Machine-learning estimates, not calculations

* hexagonal BN, fluorine atom occupying a nitrogen site next to interstitial carbon: ML-HSE06 (remark: shallow levels aren't counted) thermodynamic charge transition level (-1/-2) from the valence band 5.51 eV
* argutite (GeO2), Ge_i defect next to C on the O sublattice: ML-estimated HSE06 (remark: shallow levels aren't counted) transition level for +4/+3 relative to the VBM 0.65 eV
* monoclinic HfO2, complex of a Ba_Hf substitution and a Si atom occupying an O site: estimated HSE06 (remark: shallow levels aren't counted) -2/-3 charge-state transition energy above the VBM 4.3 eV
* α-quartz SiO2, interstitial O atom and N substituting for O on neighbouring sites: estimated HSE06 (remark: shallow levels aren't counted) position of the 0/-1 level above the VBM 3.78 eV
* 2H-WS2 in P63/mmc, substitutional C on the S site and K at a site normally held by W on neighbouring sites: ML-estimated HSE06 (remark: shallow levels aren't counted) E(-2/-3) − E_VBM 1.27 eV
* Si-I, nearest-neighbor pair of a carbon interstitial and a missing silicon atom: surrogate HSE06 (remark: shallow levels aren't counted) position of the +1/0 level above the VBM 0.27 eV
* bulk 2H-WSe2, first-neighbour pair formed by the Sr-on-W substitution and a single S atom replacing Se: estimated HSE06 (remark: shallow levels aren't counted) -2/-3 level, VBM-referenced 1.21 eV
* HfZrO4 in Pc, 1NN complex of P at a site normally held by Zr with the Be_Zr substitutional defect, an ordered alloy: estimated HSE06 (remark: shallow levels aren't counted) energy of the -3/-5 transition above the valence band top 5.22 eV